Values estimated by a neural network for materials that may not exist

CeZr11O24 (P1) by ML-r²SCAN → average electron effective mass 48 m₀
trigonal GaLi$_{34}$K$_3$Ge$_2$P$_{16}$ (P3m1) by ML-r²SCAN+rVV10, quasi-harmonic to first order → average linear CTE at 300 K (r2SCAN) 24 ppm/°C
monoclinic CoZr$_3$Si$_3$ (C2/m), V$_\text{Co}$ migration, path: the easiest by ML-r²SCAN on a learned potential's paths → migration energy ΔE$_m$ 2.4 eV
SrCa2IrO5 (Immm) by ML-r²SCAN → Drude plasma energy ħΩ_p 2.1 eV
cubic ScLaSrSiO$_6$ (F$\bar{4}$3m), (100) surface plane by ML-r²SCAN → VBM depth below vacuum 4.9 eV
tetragonal Cu$_9$Sc$_8$RbTe$_{10}$Se$_6$ (P$\bar{4}$) by ML-r²SCAN → bulk elastic modulus 48 GPa
Sc$_3$RuC$_4$/AlGaN$_2$(000$\bar{1}$) interface by ML-r²SCAN → specific interfacial energy 0.1 J/m²
triclinic La$_{12}$Te$_2$As$_6$O$_{33}$ (P$\bar{1}$) by ML-r²SCAN+U → electronic dielectric constant 4.0